compound  functional  remark  electron injection barrier [eV]
La$_{0.9}$Y$_{0.1}$O$_{1.5}$ on top of GaN  ML-r²SCAN with hybrid band edges  a learned potential made the glass; this method failed a lab check  1.7
Ba$_{0.8}$Al$_{0.2}$O$_{1.1}$ on top of MoS$_{2}$ monolayer  ML-r²SCAN with hybrid band edges  a learned potential made the glass; this method failed a lab check  3.1
amorphous Hf0.6Sc0.4O1.8 on 4H-SiC  ML-r²SCAN with hybrid band edges  a learned potential made the glass; this method failed a lab check  0.8
Ga$_{0.9}$B$_{0.1}$O$_{1.5}$ on top of 4H-SiC  ML-r²SCAN with hybrid band edges  a learned potential made the glass; this method failed a lab check  -0.8
amorphous Ca0.7Ti0.3O0.95N0.24 on GaN  ML-r²SCAN with hybrid band edges  a learned potential made the glass; this method failed a lab check  1.2
Be$_{0.6}$Sr$_{0.4}$O on top of 4H-SiC  ML-r²SCAN with hybrid band edges  a learned potential made the glass; this method failed a lab check  0.5
SiO$_{1.22}$N$_{0.52}$ on top of Si  ML-r²SCAN with hybrid band edges  a learned potential made the glass; this method failed a lab check  2.6
amorphous Al0.8Y0.2O1.09N0.27 on InAs  ML-r²SCAN with hybrid band edges  a learned potential made the glass; this method failed a lab check  3.2
amorphous Al2O3 on Si  ML-r²SCAN with hybrid band edges, after melting in r²SCAN  this method failed a lab check  1.6
Nb$_{0.6}$Si$_{0.4}$O$_{2.3}$ on top of MoTe$_{2}$ monolayer  ML-r²SCAN with hybrid band edges  a learned potential made the glass; this method failed a lab check  0.0
Hf$_{0.8}$Be$_{0.2}$O$_{1.31}$N$_{0.33}$ on top of 4H-SiC  ML-r²SCAN with hybrid band edges  a learned potential made the glass; this method failed a lab check  0.5
Ba$_{0.7}$Si$_{0.3}$O$_{1.3}$ on top of Si  ML-r²SCAN with hybrid band edges  a learned potential made the glass; this method failed a lab check  1.7
Ga$_{0.6}$Ta$_{0.4}$O$_{1.9}$ on top of GaN  ML-r²SCAN with hybrid band edges  a learned potential made the glass; this method failed a lab check  1.5
amorphous Sc2Zr2O7 on monolayer MoS2  ML-r²SCAN with hybrid band edges  a learned potential made the glass; this method failed a lab check  2.3
amorphous Hf0.8Mg0.2O1.1P0.47 on 4H-SiC  ML-r²SCAN with hybrid band edges  a learned potential made the glass; this method failed a lab check  0.2
amorphous La0.9Sc0.1O1.5 on 4H-SiC  ML-r²SCAN with hybrid band edges  a learned potential made the glass; this method failed a lab check  0.1
Zr$_{0.7}$Lu$_{0.3}$O$_{1.85}$ on top of WS$_{2}$ monolayer  ML-r²SCAN with hybrid band edges  a learned potential made the glass; this method failed a lab check  2.0
Nb$_{0.9}$Si$_{0.1}$O$_{2.45}$ on top of GaN  ML-r²SCAN with hybrid band edges  a learned potential made the glass; this method failed a lab check  0.8
Ca$_{0.5}$P$_{0.5}$O$_{1.5}$N$_{0.17}$ on top of SiGe  ML-r²SCAN with hybrid band edges  a learned potential made the glass; this method failed a lab check  3.3
Am$_{0.6}$Er$_{0.4}$O$_{1.5}$ on top of WS$_{2}$ monolayer  ML-r²SCAN with hybrid band edges  a learned potential made the glass; this method failed a lab check; 4f levels left out  2.6
Al$_{0.6}$Sm$_{0.4}$O$_{1.5}$ on top of MoSe$_{2}$ monolayer  ML-r²SCAN with hybrid band edges  a learned potential made the glass; this method failed a lab check; 4f levels left out  2.5
Hf$_{0.6}$Si$_{0.4}$O$_{2}$ on top of GaAs  ML-r²SCAN with hybrid band edges  a learned potential made the glass; this method failed a lab check  2.7
amorphous SiZnO3 on 4H-SiC  ML-r²SCAN with hybrid band edges  a learned potential made the glass; this method failed a lab check  0.5
Hf$_{0.8}$Nb$_{0.2}$O$_{2.1}$ on top of Ga$_{2}$AsP  ML-r²SCAN with hybrid band edges  a learned potential made the glass; this method failed a lab check  1.0